Learned estimates of DFT results for known or invented materials.

Formula & Symmetry & Functional & Remark & Result \\
\hline
strontium thioaluminate & P42nm, #102 & ML-r2SCAN meta-GGA & - & mean electron mass 0.6 electron masses \\
schafarzikite-type MnSb2O4 (1 1 2) surface & - & ML-r2SCAN meta-GGA & - & surface energy 0.4 J/m² \\
Ag2Zn15Ca2 & R-3m, #166 & ML-r2SCAN meta-GGA & - & plasma frequency 5.0 eV \\
gadolinium oxynitrate & Cmme, #67 & ML-r2SCAN meta-GGA & without LO-TO splitting & top optical phonon 1650 cm⁻¹ \\